# ML estimates for materials that may not exist (not simulated directly)

tetragonal HgCdTe2(001) [zincblende (100)]/cubic RbBr(100) by ML-r2SCAN+rVV10 (remark: this method failed a lab check) -> interfacial work of separation 0.21 J/m²
delafossite PtCoO2(0001)/cubic InP(110) by ML-r2SCAN+rVV10 (remark: this method failed a lab check) -> interfacial work of separation 3.74 J/m²
tetragonal ZrH2(101)/SiC(110) (F-43m) by ML-r2SCAN+rVV10 (remark: this method failed a lab check) -> interfacial work of separation 2.76 J/m²
hexagonal LiO(10-10)/anti-Ruddlesden–Popper Ca4Bi2O(001) by ML-r2SCAN+rVV10 (remark: this method failed a lab check) -> interfacial work of separation 0.78 J/m²
monoclinic Ga2Se3(010)/layered LiNbO2(0001) by ML-r2SCAN+rVV10 (remark: this method failed a lab check) -> interfacial work of separation 0.71 J/m²
cubic InAs(110)/tetragonal SnO2(101) by ML-r2SCAN+rVV10 (remark: this method failed a lab check) -> interfacial work of separation 1.01 J/m²
hexagonal WC(11-20)/cubic InP(110) by ML-r2SCAN+rVV10 (remark: this method failed a lab check) -> interfacial work of separation 2.39 J/m²
rhombohedral Bi2Te2S(0001)/cubic GaAs(110) by ML-r2SCAN+rVV10 (remark: this method failed a lab check) -> interfacial work of separation 0.25 J/m²
R-3m Bi4Te3(10-14) on P63/mmc MoSe2(0001) by ML-r2SCAN+rVV10 (remark: this method failed a lab check) -> interfacial work of separation 0.27 J/m²
cubic MgAl2O4(110)/hexagonal MoTe2(0001), fit 2 by ML-r2SCAN+rVV10 (remark: this method failed a lab check) -> interfacial work of separation 0.36 J/m²
cubic Laves phase PrPt2(100)/hexagonal Cr2AlC(10-10) by ML-r2SCAN+rVV10 (remark: this method failed a lab check) -> interfacial work of separation 2.53 J/m²
F-43m CdS(111)A on I41/amd Sn(110) by ML-r2SCAN+rVV10 (remark: this method failed a lab check) -> interfacial work of separation 0.87 J/m²
P63/mmc Ru(10-10) on I41/amd YSi2(101), fit 4 by ML-r2SCAN+rVV10 (remark: this method failed a lab check) -> interfacial work of separation 4.51 J/m²
Fm-3m GeTe(100) on P-4m2 Ga2AsP(100) [zincblende (110)] by ML-r2SCAN+rVV10 (remark: this method failed a lab check) -> interfacial work of separation 0.67 J/m²
sulvanite-type Cu3TaTe4(110)/perovskite LaRhO3(001), fit 3 by ML-r2SCAN+rVV10 (remark: this method failed a lab check) -> interfacial work of separation 1.18 J/m²
cubic VN(100)/rhombohedral Sr2NBr(0001) by ML-r2SCAN+rVV10 (remark: this method failed a lab check) -> interfacial work of separation 0.33 J/m²
tetragonal CuAlSe2(110)/trigonal CaMg2As2(10-11) by ML-r2SCAN+rVV10 (remark: this method failed a lab check) -> interfacial work of separation 0.55 J/m²
L12 VIr3(100)/hexagonal Hf2S(0001), fit 2 by ML-r2SCAN+rVV10 (remark: this method failed a lab check) -> interfacial work of separation 5.87 J/m²
hexagonal TiB2(0001)/hexagonal Ta4AlC3(0001) by ML-r2SCAN+rVV10 (remark: this method failed a lab check) -> interfacial work of separation 6.72 J/m²
antifluorite Rh2P(111)/L21 Co2FeAl(110), fit 2 by ML-r2SCAN+rVV10 (remark: this method failed a lab check) -> interfacial work of separation 3.54 J/m²
WC-type MoP(10-11)/antifluorite Na2Te(111) by ML-r2SCAN+rVV10 (remark: this method failed a lab check) -> interfacial work of separation 0.78 J/m²
hexagonal Ti(0001)/orthorhombic Sb2Se3(101) by ML-r2SCAN+rVV10 (remark: this method failed a lab check) -> interfacial work of separation 3.18 J/m²
tetragonal CuAl2(211)/1T'-MoTe2(001) by ML-r2SCAN+rVV10 (remark: this method failed a lab check) -> interfacial work of separation 0.69 J/m²
L10 MnPt(001)/rhombohedral Bi2Te3(0001) by ML-r2SCAN+rVV10 (remark: this method failed a lab check) -> interfacial work of separation 1.46 J/m²